| formula | space group | system | theory | remark | result |
|---|---|---|---|---|---|
| Y2SiO5 | No. 62 | - | ML-r²SCAN | - | electronic part of the relative permittivity at the r²SCAN level 3.54 |
| Sc4BS3 | No. 166 | neutral Sc vacancy, Sc-rich | ML-r²SCAN | - | E_f 2.59 eV |
| TaC(100) [Fm-3m] covered by SrN2O6(100) [Pa-3] | - | - | ML-r2SCAN+rVV10 | this method failed a lab check | W_sep 0.77 J/m2 |
| BaGe(NO4)2 | No. 14 | - | ML-r²SCAN | - | hole effective mass 8.1 m_e |
| monolayer α-In2Se3 (tetrahedral In down) on Sb(0001) | - | - | ML-r2SCAN+rVV10 with HSE06 band edges | this method failed a lab check | electron barrier height 0.42 eV |
| ScPd3 on InGaP2(110) | - | - | ML-r²SCAN | - | interface energy E_int 0.18 J/m2 |
| AgBaTiSbO6 | No. 129 | (102) surface | ML-r²SCAN | - | surface energy σ 1.05 J/m2 |
| amorphous Zn37Si26W24Sn13 oxide | - | - | ML-r2SCAN+rVV10 | a learned potential made the glass | per-atom formation energy -2.19 eV atom⁻¹ |